Estimates, from a fitted model

# ML-estimated compressional wave velocity [km/s]; ML-estimated volume per atom [Å³]
CrGe$_{0.15}$P$_{0.85}$S$_4$: 4.4 21.1
Ba$_{0.42}$Pt$_4$Sb$_{5.95}$Sn$_{6.05}$: 3.9 25.0
Nb$_2$FeB: 6.9 12.94
Nb$_2$TlC: 5.1 15.85
MgTiV$_2$P$_2$: 7.2 14.32
K$_8$Zn$_{16.88}$Cu$_{1.12}$Sb$_{28}$: 3.4 28.3